ML-r2SCAN+rVV10 predicts that the 1L MoTe2/HfTe2 interface has an unrelaxed interfacial cleavage energy of 0.3 J/m2.
ML-r2SCAN+rVV10 predicts that the 1L ZrSe3/Td-MoTe2 interface has an unrelaxed interfacial cleavage energy of 0.3 J/m2.
ML-r2SCAN+rVV10 gives the 1L GeS/Ru(0001) interface an unrelaxed interfacial cleavage energy of 2.5 J/m2.
ML-r2SCAN+rVV10 gives monolayer ZrS2 on NiSi2(111) an unrelaxed interfacial cleavage energy of 0.7 J/m2.
ML-r2SCAN+rVV10 predicts that the 1L arsenene/NiSi2(111) interface has an unrelaxed interfacial cleavage energy of 0.7 J/m2.
ML-r2SCAN+rVV10 gives the 1L SnSe2/RuAl(110) interface an unrelaxed interfacial cleavage energy of 4.9 J/m2.
ML-r2SCAN+rVV10 gives the 1L GaSe/Ta(111) interface an unrelaxed interfacial cleavage energy of 5.3 J/m2.
ML-r2SCAN+rVV10 gives the 1L MoSi2N4/TiTe2 interface an unrelaxed interfacial cleavage energy of 0.3 J/m2.
ML-r2SCAN+rVV10 gives monolayer SnS on Ru(11-20) an unrelaxed interfacial cleavage energy of 4.3 J/m2.
ML-r2SCAN+rVV10 predicts that the 1L GaTe/Td-MoTe2 interface has an unrelaxed interfacial cleavage energy of 0.2 J/m2.
ML-r2SCAN+rVV10 predicts that the 1L PtS2/Ca2N interface has an unrelaxed interfacial cleavage energy of 2.2 J/m2.
ML-r2SCAN+rVV10 predicts that monolayer Bi2Se3 on Pd(110) has an unrelaxed interfacial cleavage energy of 2.3 J/m2.
ML-r2SCAN+rVV10 predicts that the 1L Bi2Te3/TiSe2 interface has an unrelaxed interfacial cleavage energy of 0.3 J/m2.
ML-r2SCAN+rVV10 gives the 1L antimonene/ZrSiS interface an unrelaxed interfacial cleavage energy of 0.3 J/m2.
ML-r2SCAN+rVV10 predicts that the 1L antimonene/AuIn2(111) interface has an unrelaxed interfacial cleavage energy of 0.6 J/m2.
ML-r2SCAN+rVV10 gives the 1L TiS3/graphite interface an unrelaxed interfacial cleavage energy of 0.3 J/m2.